P6_3/mmc Cr2AlC(10-10)/Pm-3m Ca3SnO(110) interface / ML-r²SCAN+rVV10 with HSE06 band edges (remark: this method failed a lab check) / Φ_Bn 0.66 eV
P2_13 RhSi(110)/Fd-3m La2Zr2O7(110) interface / ML-r²SCAN+rVV10 with HSE06 band edges (remark: this method failed a lab check) / Φ_Bn 1.87 eV
Fdd2 Y3Ge5(011)/Fm-3m MgO(100) interface / ML-r²SCAN+rVV10 with HSE06 band edges (remark: this method failed a lab check) / Φ_Bn 3.14 eV
Fm-3m Au(111)/R-3m TlErS2(0001) interface / ML-r²SCAN+rVV10 with HSE06 band edges (remark: this method failed a lab check; 4f levels left out) / Φ_Bn 1.66 eV
Cmcm ScSi(010)/Pnma Ca3SiO(100) interface / ML-r²SCAN+rVV10 with HSE06 band edges (remark: this method failed a lab check) / Φ_Bn 0.61 eV
Fm-3m TaC(100)/Fd-3m Y2Ti2O7(100) interface / ML-r²SCAN+rVV10 with HSE06 band edges (remark: this method failed a lab check) / Φ_Bn 0.63 eV
Im-3m Ir3Ge7(100)/P-3m1 La2O3(01-11) interface, fit 3 / ML-r²SCAN+rVV10 with HSE06 band edges (remark: this method failed a lab check) / Φ_Bn 2.17 eV
P2_13 PtAl(100)/I4_1/a SrZnF4(001) interface / ML-r²SCAN+rVV10 with HSE06 band edges (remark: this method failed a lab check) / Φ_Bn 1.57 eV
I4/mcm Ta5Si3(110)/R-3c Al2O3(11-23) interface / ML-r²SCAN+rVV10 with HSE06 band edges (remark: this method failed a lab check) / Φ_Bn 3.75 eV
Fm-3m La(111) on R-3m CuAlO2(01-12) / ML-r²SCAN+rVV10 with HSE06 band edges (remark: this method failed a lab check) / Φ_Bn 1.11 eV
Fm-3m Ir(111)/I4_1/a BaMoO4(001) interface / ML-r²SCAN+rVV10 with HSE06 band edges (remark: this method failed a lab check) / Φ_Bn 1.54 eV
Fm-3m DyH2(110)/Pc Ag2ZnSiS4(010) interface / ML-r²SCAN+rVV10 with HSE06 band edges (remark: this method failed a lab check; 4f levels left out) / Φ_Bn 0.62 eV
Im-3m Fe(111)/P6_3mc InN(11-20) interface / ML-r²SCAN+rVV10 with HSE06 band edges (remark: this method failed a lab check) / Φ_Bn -0.80 eV
Fm-3m Al(110)/P6_3/mmc YSF(10-10) interface / ML-r²SCAN+rVV10 with HSE06 band edges (remark: this method failed a lab check) / Φ_Bn 0.36 eV
P-3m1 Ag2F(01-11)/C2/c SrGa4O7(110) interface, fit 3 / ML-r²SCAN+rVV10 with HSE06 band edges (remark: this method failed a lab check) / Φ_Bn 1.59 eV
Pnma Co2Si(101)/I4_1/amd TiO2(101) interface / ML-r²SCAN+rVV10 with HSE06 band edges (remark: this method failed a lab check) / Φ_Bn 0.19 eV
Fd-3m YIr2(110)/P-1 Te3SeO8(001) interface / ML-r²SCAN+rVV10 with HSE06 band edges (remark: this method failed a lab check) / Φ_Bn 1.43 eV
I-4 Ni3P(110)/R-3m RbLaSe2(10-11) interface / ML-r²SCAN+rVV10 with HSE06 band edges (remark: this method failed a lab check) / Φ_Bn 1.11 eV
Pm-3m ScRh3(100)/P-3m1 Ba3MgNb2O9(11-20) interface / ML-r²SCAN+rVV10 with HSE06 band edges (remark: this method failed a lab check) / Φ_Bn 0.40 eV
C2/m Ni3Sn4(100)/I4/mmm Sr2TiO4(001) interface / ML-r²SCAN+rVV10 with HSE06 band edges (remark: this method failed a lab check) / Φ_Bn 0.46 eV
Fm-3m TiN(100) on Cmc21 K2S3(010) / ML-r²SCAN+rVV10 with HSE06 band edges (remark: this method failed a lab check) / Φ_Bn 0.37 eV
Im-3m Fe(110)/F-43m InSb(100) interface / ML-r²SCAN+rVV10 with HSE06 band edges (remark: this method failed a lab check) / Φ_Bn 0.02 eV
Pmmn Ag3Sn(001) on Pn-3m SiC2N4(111) / ML-r²SCAN+rVV10 with HSE06 band edges (remark: this method failed a lab check) / Φ_Bn 3.15 eV
C2/m TiO(001)/R-3m KNdTe2(10-14) interface / ML-r²SCAN+rVV10 with HSE06 band edges (remark: this method failed a lab check; 4f levels left out) / Φ_Bn 0.18 eV